Machine-learning estimates, not calculations

Calculations on β-Mo2N(101) on a fluorite-type PtIn2(111) substrate with ML-predicted r2SCAN+rVV10 yield a work of separation of 3.26 J/m².
Calculations on hexagonal CdSe(10-10) on a trigonal Ge2Sb2Te5(0001) substrate with ML-predicted r2SCAN+rVV10 yield a work of separation of 0.33 J/m².
Calculations on orthorhombic Ir3Si4(100) on a cubic CaSe(100) substrate with ML-predicted r2SCAN+rVV10 (remark: this method failed a lab check: work of separation) yield a work of separation of 0.79 J/m².
With ML-predicted r2SCAN+rVV10, we obtain for tetragonal W5Si3(100) on a tetragonal Ta2Se(001) substrate a work of separation of 1.3 J/m².
Calculations on Im-3m Cr(100) on P21/c Co2Al9(001) with ML-predicted r2SCAN+rVV10 yield a work of separation of 3.2 J/m².
Calculations on hexagonal Ti(0001) on an orthorhombic Co2Si(101) substrate with ML-predicted r2SCAN+rVV10 yield a work of separation of 5.47 J/m².
Calculations on rhombohedral InSe(0001) on a cubic InP(110) substrate with ML-predicted r2SCAN+rVV10 yield a work of separation of 0.2 J/m².
With ML-predicted r2SCAN+rVV10, we obtain for perovskite CaSnO3(010) on a tetragonal CaHI(001) substrate a work of separation of 0.36 J/m².
Calculations on tetragonal TiSb2(101) on a tetragonal CuAl2(110) substrate with ML-predicted r2SCAN+rVV10 yield a work of separation of 1.58 J/m².
With ML-predicted r2SCAN+rVV10, we obtain for Pm-3m HfIr3(111) on P63/mmc Be(0001) a work of separation of 4.72 J/m².
Calculations on tetragonal TiGa3(101) on a monoclinic ScNbO4(010) substrate with ML-predicted r2SCAN+rVV10 (remark: this method failed a lab check: work of separation) yield a work of separation of 1.03 J/m².
With ML-predicted r2SCAN+rVV10, we obtain for P4/nmm PaAs2(001) on Fm-3m CdF2(110) (remark: this method failed a lab check: work of separation) a work of separation of 1.46 J/m².